ML estimates.

When CaHf₆Sb₂ [P6̄2m] is calculated with ML-DFT (r2SCAN), the longitudinal elastic wave velocity (v_l) is 3.96 km s⁻¹.
When a neutral vacancy on the Sr sublattice in Cu₂O₆SrW [C2/c] (Sr-rich) is calculated with ML-DFT (r2SCAN), the change in total magnetization is 0.12 μB.